Estimated by a model fitted to DFT

Si2N2O (No. 36), substitutional chlorine on the nitrogen site next to substitutional iron on the silicon site
functional: ML-estimated HSE06
remark: shallow levels aren't counted
(+1/0) defect level below the bottom of the conduction band: 3.41 eV